# Approximate values from a learned model (not calculations)

formula  space group  method  remark  pressure derivative of the band gap [meV/GPa]
Cd$_{5}$Te$_{4}$S  P3m1  ML-r2SCAN+rVV10  -  13
Na$_{12}$Mo$_{5}$O$_{17}$  P6$_{3}$mc  ML-r2SCAN+U  -  -9
RbNaSm$_{2}$Mn$_{2}$O$_{6}$  Cmcm  ML-r2SCAN+rVV10  4f levels left out  16
Ca$_{2}$NBr  R$\bar{3}$m  ML-r²SCAN  -  -29
SiTe3  P41  ML-r2SCAN+rVV10  -  -170
RbH$_{2}$  C2  ML-r2SCAN+rVV10  -  -75
KHgCoCl$_{5}$  C2/c  ML-r2SCAN+U+rVV10  -  -44
Na(H$_{2}$SeO$_{3}$)(HSeO$_{3}$)  Pc  ML-r²SCAN  -  -2
Cd$_{3}$GeS$_{4}$  Pmn2$_{1}$  ML-r2SCAN+rVV10  -  20
Sr$_{5}$(AsO$_{4}$)$_{3}$F apatite  -  ML-r²SCAN  -  53
Ca$_{6}$As$_{3}$Sb  P2$_{1}$/c  ML-r2SCAN+rVV10  -  14
CoVO3  P-1  ML-r2SCAN+U  -  -11